At the ML-r2SCAN+rVV10 level, Ga(010)/1L-WSe₂ shows an unrelaxed work of adhesion of 0.42 J m⁻².
At the ML-r2SCAN+rVV10 level, Ir(111)/1L-WSSe (Se side down) shows an unrelaxed work of adhesion of 0.98 J m⁻².
According to ML-r2SCAN+rVV10, monolayer BiOBr on PtTe2 has an unrelaxed work of adhesion of 0.22 J m⁻².
According to ML-r2SCAN+rVV10, W(110)/1L-SnO has an unrelaxed work of adhesion of 1.87 J m⁻².
According to ML-r2SCAN+rVV10, VSe₂/1L-BiOBr has an unrelaxed work of adhesion of 0.24 J m⁻².
According to ML-r2SCAN+rVV10, AuAl₂(111)/1L-SnS has an unrelaxed work of adhesion of 1.16 J m⁻².
At the ML-r2SCAN+rVV10 level, Ru(0001)/1L-BiOCl shows an unrelaxed work of adhesion of 0.58 J m⁻².
At the ML-r2SCAN+rVV10 level, monolayer PtS2 on Ti3C2Cl2 shows an unrelaxed work of adhesion of 0.23 J m⁻².